ML estimates for materials that may not exist (not simulated directly)

When monoclinic CuN<sub>4</sub>Na<sub>2</sub>O<sub>12</sub> (space group P2<sub>1</sub>/c) is calculated with ML-r²SCAN (remark: without LO-TO splitting), the highest-frequency Γ mode without LO–TO splitting is 1538 cm^-1.

When KLaTeS (space group R3m) is calculated with ML-r2SCAN+rVV10, the effective mass of a hole (m*<sub>h</sub>) is 1.0 m0.

We ran ML-HSE on cubic Li<sub>3</sub>S<sub>4</sub>Ta (space group P-43m) and found that its ion-clamped dielectric constant is 3.0.

We ran ML-r²SCAN on monoclinic BIn<sub>2</sub> (space group P2<sub>1</sub>/c) and found that its α<sub>V</sub>/3 at 300 K is 16 10⁻⁶/K.

We ran ML-r²SCAN on triclinic BCuHg<sub>2</sub>S<sub>2</sub>Se<sub>2</sub> (space group P1) (at 300 K) and found that its lattice thermal conductivity κ<sub>pure</sub> of isotopically pure material is 0.6 W/m-K.

When monoclinic GaMoN<sub>3</sub> (space group Cc) is calculated with ML-r2SCANh (remark: without LO-TO splitting), the highest-frequency Γ mode without LO–TO splitting is 1067 cm^-1.

When the orthorhombic CoRhZr<sub>2</sub>(111) surface (space group Pmn2<sub>1</sub>) is calculated with ML-r²SCAN, the γ<sub>surf</sub> is 1.9 J/m².

We ran ML-r2SCAN+rVV10 on non-crystalline silicon barium titanium oxide (Si<sub>0.63</sub>Ba<sub>0.24</sub>Ti<sub>0.13</sub>O<sub>1.76</sub>) (remark: a learned potential made the glass) and found that its Young's modulus E is 58 GPa.

We ran ML-HSEsol on monoclinic I<sub>3</sub>PZn<sub>3</sub> (space group Pm) and found that its static dielectric constant κ is 8.

We ran ML-r²SCAN on a-Co-Ni-P (27 at.% Ni and 24 at.% P, balance Co) (remark: a learned potential made the glass) and found that its material density is 8.0 g/cm3.

When Sr0.5Pb0.5ZrO3/LaGa0.25Sc0.75O3 on Ba0.5Sr0.5HfO3(001) is calculated with an ML model of a dielectric-dependent hybrid + SOC (remark: this method failed a lab check), the CBO (second layer relative to the first layer) is 1.2 eV.

We ran ML-r²SCAN on ZrO<sub>2</sub> with a largely disordered TaNb metal gate, with 2 interfacial O atoms per nm² (remark: a learned potential made the glass; this method failed a lab check) and found that its EWF is 3.7 eV.

When InAlSe3S2 (space group Cc) is calculated with ML-r²SCAN, the estimated E<sub>gap</sub> is 1.7 eV.

We ran ML-r²SCAN on cubic Sn<sub>3</sub>Zr (space group Pm-3m) and found that its α<sub>V</sub>/3 at 300 K is 18 10⁻⁶/K.

We ran ML-r2SCAN+rVV10 on non-crystalline Hf-Si-La-O (cation ratio Hf:Si:La = 82:12:6) (remark: a learned potential made the glass) and found that its material density is 8.4 g/cm3.

When ZrO<sub>2</sub> with a crystalline Os metal gate is calculated with ML-r²SCAN (remark: a learned potential made the glass), the ideal work of separation with unrelaxed surfaces is 1.7 J/m².

When P6<sub>3</sub>/mcm Ti<sub>5</sub>Si<sub>3</sub>(10-10) deposited on P-3m1 MgI<sub>2</sub>(0001) is calculated with ML-r2SCAN+rVV10 with HSE06 band edges (remark: this method failed a lab check), the Φ<sub>Bn</sub> is 0.3 eV.

When tetragonal C<sub>4</sub>H<sub>6</sub>FN<sub>3</sub>Zn (space group I-42d) is calculated with ML-r2SCAN+rVV10, the E<sub>form</sub> is -0.4 eV atom⁻¹.

When I-42d AgAlSe<sub>2</sub>(103) grown on R-3m RbSmSe<sub>2</sub>(0001) is calculated with ML-r2SCAN+rVV10 with HSE06 band edges (remark: 4f levels left out), the VBO (film relative to the substrate) is -1.8 eV.

We ran ML-r2SCAN+rVV10 with HSE06 band edges on Co(0001) bonded to MgO(110) and found that its Φ<sub>Bn</sub> is 3.0 eV.

When paired Ge-on-Nb and Nb-on-Ge antisites in tetragonal niobium-germanium (space group I-4) (charge: 0) is calculated with ML-r²SCAN, the ΔE for site exchange of a nearby atom pair is 2.3 eV.

When antimony on the selenium site (SbSe) in rhombohedral Se<sub>10</sub>Tl<sub>7</sub> (space group R32) is calculated with an ML model of the study of a defect (r2SCAN+rVV10, against HSE06's band edges) (remark: further charges may be stable), the formation energy of the defect with the Fermi level at mid-gap, under growth conditions that favour it is 1.0 eV.

When Al<sub>2</sub>O<sub>3</sub> with a crystalline Nb<sub>3</sub>Ag metal gate, with 7 interfacial O atoms per nm² is calculated with ML-r²SCAN (remark: a learned potential made the glass), the ideal work of separation with unrelaxed surfaces is 1.9 J/m².

We ran ML-r²SCAN on tetragonal B<sub>2</sub>Co<sub>5</sub>Mg<sub>2</sub>W (space group P4/mbm) and found that its room-temperature resistivity is 24 micro-ohm cm.

We ran ML-r²SCAN on trigonal ordered Na<sub>0.4</sub>Li<sub>0.6</sub>FeH<sub>2</sub> (space group P-3m1) and found that its estimated E<sub>gap</sub> is 0.0 eV.

We ran ML-HSE on LaNbO4 (space group P21/c) and found that its estimated E<sub>gap</sub> is 4.9 eV.

We ran ML-GGA-PBEsol on CsF (space group Fm-3m) and found that its estimated E<sub>gap</sub> is 5.4 eV.

We ran ML-r2SCAN+rVV10 on trigonal BrCs<sub>3</sub>H<sub>2</sub> (space group P-3m1) and found that its E<sub>form</sub> is -0.9 eV atom⁻¹.

We ran an ML model of a learned potential on non-crystalline SiAlTaON (25 at.% Si, 8.3 at.% Al, 4.5 at.% Ta, 38.5 at.% O and 23.6 at.% N) and found that its mass density ρ<sub>m</sub> is 3.5 g/cm3.

When ZrCu5 on Si(001), with segregated Cl is calculated with ML-r2SCAN with HSE06 band edges (remark: this method failed a lab check), the Φ<sub>Bn</sub> is 0.3 eV.

We ran ML-r²SCAN on monoclinic CdCsLaO<sub>3</sub> (space group P2<sub>1</sub>/m) and found that its average electron effective mass is 0.5 m0.

We ran ML-r2SCAN with HSE06's shift on non-crystalline Te-Ge-Ga-Se (24 at.% Ge, 13 at.% Ga and 11 at.% Se, balance Te) (remark: a learned potential made the glass; this method failed a lab check) and found that its estimated optical band gap (Tauc) is 0.7 eV.